Within ML-r²SCAN+rVV10, TiMnIrSi (F-43m) is found to have an A^U of 0.0265.